{"compound": "orthorhombic Cu6PtO8", "space_group": "#71", "method": "ML-hybrid DFT (HSE06)", "predicted band gap [eV]": 2.38}
{"compound": "monoclinic Lu6UO12", "space_group": "#12", "method": "ML-hybrid DFT (HSE06)", "predicted band gap [eV]": 3.40}